Estimates for ideal, clean interfaces

With surrogate r2SCAN+rVV10, we obtain for fluorite-type PtIn2(111) on a hexagonal YCu5(0001) substrate an ideal work of separation (W_sep) of 2.14 J/m2.
With surrogate r2SCAN+rVV10, we obtain for trigonal Sb2Te(0001) on a trigonal V6C5(0001) substrate an ideal work of separation (W_sep) of 1.37 J/m2.
Calculations on hexagonal Hf5Al3N(10-11) on a rhombohedral RbErO2(10-14) substrate with surrogate r2SCAN+rVV10 (remark: this method failed a lab check: work of separation) yield an ideal work of separation (W_sep) of 1.58 J/m2.
With surrogate r2SCAN+rVV10, we obtain for hexagonal LiPd(10-10) on a rhombohedral RbTmS2(0001) substrate (remark: this method failed a lab check: work of separation) an ideal work of separation (W_sep) of 0.38 J/m2.